PtPd$_{2}$Li$_{8}$ in Immm / ML-DFT-r2SCAN / r.m.s. Fermi speed 7.2 ×10⁵ m/s
Ir$_{5}$Pd$_{4}$ in P3$_{1}$12 / ML-DFT-r2SCAN / r.m.s. Fermi speed 3.1 ×10⁵ m/s
Zn$_{2}$Hf$_{6}$Sc in Fmmm / ML-DFT-r2SCAN / r.m.s. Fermi speed 3.2 ×10⁵ m/s
Ti5NiIr3Au3 in P-4 / ML-DFT-r2SCAN / r.m.s. Fermi speed 2.5 ×10⁵ m/s
Ti9Cu2Bi2Mo6Pd9 in Pmc21 / ML-DFT-r2SCAN / r.m.s. Fermi speed 2.7 ×10⁵ m/s
Eu$_{4}$LaCa$_{7}$ in Imma / ML-DFT-r2SCAN / r.m.s. Fermi speed 1.7 ×10⁵ m/s
IrGaAs in P$\bar{6}$2m / ML-DFT-r2SCAN / r.m.s. Fermi speed 5.8 ×10⁵ m/s
Pt$_{2}$AgS$_{6}$ in C2/c / ML-r²SCAN+rVV10 / r.m.s. Fermi speed 2.3 ×10⁵ m/s
F$_{3}$Au$_{2}$Si$_{4}$ in C2/m / ML-DFT-r2SCAN / r.m.s. Fermi speed 7.6 ×10⁵ m/s
Y5In5Ni4Rh2O in Amm2 / ML-DFT-r2SCAN / r.m.s. Fermi speed 3.3 ×10⁵ m/s
Al$_{2}$Zn$_{3}$ in P$\bar{1}$ / ML-DFT-r2SCAN / r.m.s. Fermi speed 14 ×10⁵ m/s
CuLa$_{2}$Si$_{3}$ in P6/mmm / ML-DFT-r2SCAN / r.m.s. Fermi speed 4.3 ×10⁵ m/s
Al$_{2}$Ag$_{3}$Ca in Cmcm / ML-DFT-r2SCAN / r.m.s. Fermi speed 6.0 ×10⁵ m/s
Pt$_{2}$Ca$_{8}$Sb in C2/m / ML-DFT-r2SCAN / r.m.s. Fermi speed 3.3 ×10⁵ m/s
Nb$_{2}$O$_{8}$P in P2$_{1}$2$_{1}$2$_{1}$ / ML-r²SCAN+U / r.m.s. Fermi speed 1.4 ×10⁵ m/s
Sr$_{2}$OAg$_{3}$Sn$_{4}$ in P$\bar{4}$m2 / ML-DFT-r2SCAN / r.m.s. Fermi speed 7.2 ×10⁵ m/s